{"formula": "SnTe(100) (Fm-3m)/LiF(100) (Fm-3m) stack", "xc": "ML-r²SCAN+rVV10", "remark": "this method failed a lab check", "ideal work of separation [J m-2]": 0.27}
{"formula": "TaAs(001) (I4_1md)/RuAl(110) (Pm-3m) stack", "xc": "ML-r²SCAN+rVV10", "remark": "this method failed a lab check", "ideal work of separation [J m-2]": 5.08}
{"formula": "TaMoN(001) (P4/nmm)/Ir(100) (Fm-3m) stack", "xc": "ML-r²SCAN+rVV10", "remark": "this method failed a lab check", "ideal work of separation [J m-2]": 3.47}
{"formula": "GaAs(110) (F-43m)/Cu3Sn(001) (Pmmn) stack", "xc": "ML-r²SCAN+rVV10", "remark": "this method failed a lab check", "ideal work of separation [J m-2]": 1.10}
{"formula": "Nb6C5(11-1) (C2/m)/SiO2(110) (I-42d) stack", "xc": "ML-r²SCAN+rVV10", "remark": "this method failed a lab check", "ideal work of separation [J m-2]": 2.14}
{"formula": "SrPd5(0001) (P6/mmm)/MgF2(100) (P4_2/mnm) stack", "xc": "ML-r²SCAN+rVV10", "remark": "this method failed a lab check", "ideal work of separation [J m-2]": 0.57}
{"formula": "Fm-3m NaF(100) on Fm-3m Cu(100), fit 2", "xc": "ML-r²SCAN+rVV10", "remark": "this method failed a lab check", "ideal work of separation [J m-2]": 0.51}
{"formula": "WSe2(0001) (P6_3/mmc)/BaBr2(001) (Pnma) stack, coincidence cell 2", "xc": "ML-r²SCAN+rVV10", "remark": "this method failed a lab check", "ideal work of separation [J m-2]": 0.25}
{"formula": "Ti2N(210) (P4_2/mnm)/NiMnSb(111) (F-43m) stack, coincidence cell 2", "xc": "ML-r²SCAN+rVV10", "remark": "this method failed a lab check", "ideal work of separation [J m-2]": 3.48}
{"formula": "Ibam SiS2(110) on Pnma SrHfO3(001)", "xc": "ML-r²SCAN+rVV10", "remark": "this method failed a lab check", "ideal work of separation [J m-2]": 0.32}
{"formula": "Al(110) (Fm-3m)/SrPd2(100) (Fd-3m) stack", "xc": "ML-r²SCAN+rVV10", "remark": "this method failed a lab check", "ideal work of separation [J m-2]": 2.88}
{"formula": "Fm-3m LuN(100) on P-6m2 WC(10-10)", "xc": "ML-r²SCAN+rVV10", "remark": "this method failed a lab check", "ideal work of separation [J m-2]": 1.50}
{"formula": "Pb(111) (Fm-3m)/Mn5Ge3(0001) (P6_3/mcm) stack", "xc": "ML-r²SCAN+rVV10", "remark": "this method failed a lab check", "ideal work of separation [J m-2]": 1.52}
{"formula": "LaGaO3(110) (Pnma)/Zr(0001) (P6_3/mmc) stack", "xc": "ML-r²SCAN+rVV10", "remark": "this method failed a lab check", "ideal work of separation [J m-2]": 3.16}
{"formula": "Pm-3m MgPd(111) on Immm CsO(013), fit 2", "xc": "ML-r²SCAN+rVV10", "remark": "this method failed a lab check", "ideal work of separation [J m-2]": 0.49}
{"formula": "Fm-3m Al(111) on P4/nmm PrOBr(001)", "xc": "ML-r²SCAN+rVV10", "remark": "this method failed a lab check", "ideal work of separation [J m-2]": 0.24}
{"formula": "YScO3(100) (Pnma)/AlN(11-20) (P6_3mc) stack", "xc": "ML-r²SCAN+rVV10", "remark": "this method failed a lab check", "ideal work of separation [J m-2]": 2.56}
{"formula": "TaSi2(0001) (P6_422)/Zn2PN3(100) (Cmc2_1) stack", "xc": "ML-r²SCAN+rVV10", "remark": "this method failed a lab check", "ideal work of separation [J m-2]": 2.17}
{"formula": "MgTiO3(0001) (R-3)/CaGe2O5(10-1) (P-1) stack", "xc": "ML-r²SCAN+rVV10", "remark": "this method failed a lab check", "ideal work of separation [J m-2]": 1.46}
{"formula": "P-6m2 ZrTe(10-11) on I-42d CuInSe2(101)", "xc": "ML-r²SCAN+rVV10", "remark": "this method failed a lab check", "ideal work of separation [J m-2]": 1.86}
{"formula": "Imma MgB7(010) on Fm-3m Cu(110), fit 2", "xc": "ML-r²SCAN+rVV10", "remark": "this method failed a lab check", "ideal work of separation [J m-2]": 2.92}
{"formula": "R-3m KTbS2(10-11) on Cmcm Ta3N5(110)", "xc": "ML-r²SCAN+rVV10", "remark": "this method failed a lab check", "ideal work of separation [J m-2]": 0.78}
{"formula": "R-3c InBO3(10-11) on Fm-3m Au(100)", "xc": "ML-r²SCAN+rVV10", "remark": "this method failed a lab check", "ideal work of separation [J m-2]": 0.94}
{"formula": "ZrTe5(010) (Cmcm)/GeO2(100) (P4_2/mnm) stack", "xc": "ML-r²SCAN+rVV10", "remark": "this method failed a lab check", "ideal work of separation [J m-2]": 0.27}
{"formula": "Pnnm FeSe2(010) on P-3m1 CaI2(0001)", "xc": "ML-r²SCAN+rVV10", "remark": "this method failed a lab check", "ideal work of separation [J m-2]": 0.21}
{"formula": "RbHoSe2(10-14) (R-3m)/SrZrO3(100) (Pm-3m) stack", "xc": "ML-r²SCAN+rVV10", "remark": "this method failed a lab check", "ideal work of separation [J m-2]": 1.32}
{"formula": "PrOCl(001) (P4/nmm)/MoS2(0001) (R3m) stack", "xc": "ML-r²SCAN+rVV10", "remark": "this method failed a lab check", "ideal work of separation [J m-2]": 0.26}
{"formula": "Bi(01-12) (R-3m)/B6P(10-11) (R-3m) stack", "xc": "ML-r²SCAN+rVV10", "remark": "this method failed a lab check", "ideal work of separation [J m-2]": 1.60}
{"formula": "GaAs(110) (F-43m)/NbFeSb(110) (F-43m) stack", "xc": "ML-r²SCAN+rVV10", "remark": "this method failed a lab check", "ideal work of separation [J m-2]": 2.31}
{"formula": "CaMg2Sb2(10-11) (P-3m1)/Xe(110) (Fm-3m) stack", "xc": "ML-r²SCAN+rVV10", "remark": "this method failed a lab check", "ideal work of separation [J m-2]": 0.15}
{"formula": "P63/mmc Ru(0001) on Cmcm ScSi(010)", "xc": "ML-r²SCAN+rVV10", "remark": "this method failed a lab check", "ideal work of separation [J m-2]": 3.53}
{"formula": "KNO3(11-20) (R3m)/CuBS2(101) (I-42d) stack", "xc": "ML-r²SCAN+rVV10", "remark": "this method failed a lab check", "ideal work of separation [J m-2]": 0.46}